amorphous P88B12 oxynitride with 40% N by ML-r2SCAN+rVV10 (remark: a learned potential made the glass) -> ΔE_form -1.68 eV/atom
Fe (iron) (P63/mmc), Mn as a dilute alloying solute by ML-DFT (r2SCAN) -> solution energy E_sol (elemental solute reference) 0.17 eV
Ba0.5Ca0.5Hf0.25Sn0.75O3/BaSnO3 heterojunction on La0.5Bi0.5LuO3(001) by an ML model of a dielectric-dependent hybrid with spin–orbit coupling (remark: this method failed a lab check) -> conduction band offset (BaSnO3 relative to Ba0.5Ca0.5Hf0.25Sn0.75O3) -1.67 eV
In0.375Ga0.625P/Al0.125Ga0.875As0.5P0.5 on GaAs(001) by ML-HSE06 with spin–orbit coupling (remark: this method failed a lab check) -> valence band offset (In0.375Ga0.625P relative to Al0.125Ga0.875As0.5P0.5) -0.21 eV
amorphous Sn-Ta-Nb-Ti-O (cation ratio Sn:Ta:Nb:Ti = 54:31:10:5) by ML-r2SCAN+rVV10 (remark: a learned potential made the glass) -> gravimetric density 6.67 g/cm³
SrCrO3 (strontium chromite) (Pm-3m) by ML-r2SCAN, quasi-harmonic to first order -> r²SCAN orientation-averaged coefficient of linear thermal expansion at room temperature 11.2 10⁻⁶/K
Hg4InGa7O16 (R-3m), neutral O vacancy, O-rich by ML-r2SCAN+rVV10 -> defect formation energy 2.49 eV
N in the Mo matrix (T = 600 K) by ML-DFT (r2SCAN) -> free energy of grain boundary segregation -2.15 eV